Properties predicted by machine learning for known or invented materials (not first-principles results).

AgCuZn6 in P-6m2, hexagonal; ML-r2SCAN; R at the reflectance dip: 48.8 %
Pu2(SN2)N2 in P-3m1, trigonal; ML-r2SCAN; R at the reflectance dip: 19.3 %
Ca2AuIn3Al4 in P-4m2; ML-r2SCAN; R at the reflectance dip: 56.2 %
V3Mo2In in P4/mmm, tetragonal; ML-r2SCAN; R at the reflectance dip: 54.5 %
Er2OsAl3 in P63/mmc, hexagonal; ML-r2SCAN; R at the reflectance dip: 46.9 %
Sc4AuPd5 in P4/mmm, tetragonal; ML-r2SCAN; R at the reflectance dip: 30.5 %
Ti3Zn8Ni2Ag6Ru in Cmcm, orthorhombic; ML-r2SCAN; R at the reflectance dip: 54.4 %
Pd3Bi2S2 in I213; ML-r2SCAN; R at the reflectance dip: 45.4 %
La2ZnP4 in I-4m2, tetragonal; ML-r2SCAN; R at the reflectance dip: 30.1 %
TiZn3 in Pm-3m; ML-r2SCAN; R at the reflectance dip: 34.7 %
Zr3Sc3CuGe4Ru3 in P-62m; ML-r2SCAN; R at the reflectance dip: 46.8 %
BaIrAl in P213, cubic; ML-r2SCAN+rVV10; R at the reflectance dip: 43.4 %
La3Mg2Be6GaP3 in I4mm, tetragonal; ML-r2SCAN; R at the reflectance dip: 41.2 %
SrCu in R3m, rhombohedral; ML-r2SCAN+rVV10; R at the reflectance dip: 43.8 %
Hf3Fe3CuGe2 in P-62m, hexagonal; ML-r2SCAN; R at the reflectance dip: 45.8 %
InAl2CuZn in I-4m2; ML-r2SCAN; R at the reflectance dip: 66.5 %
Y3RuIn3Ga2 in P-62m, hexagonal; ML-r2SCAN; R at the reflectance dip: 45.5 %
Ca2Fe3Sn in P63/mmc; ML-r2SCAN; R at the reflectance dip: 45.7 %
BaAg2Al4 in I4/mmm, tetragonal; ML-r2SCAN; R at the reflectance dip: 61.5 %
Ca2AgGa3 in Fmmm, orthorhombic; ML-r2SCAN; R at the reflectance dip: 42.1 %
CuVSi2 in Fm-3m, cubic; ML-r2SCAN; R at the reflectance dip: 45.6 %
NiCu5Ge7 in Pca21; ML-r2SCAN; R at the reflectance dip: 62.5 %
Mg2Cu3ZnAs4 in R-3m, rhombohedral; ML-r2SCAN; R at the reflectance dip: 26.5 %
PdCu5Zn2 in I4/mmm, tetragonal; ML-r2SCAN; R at the reflectance dip: 50.3 %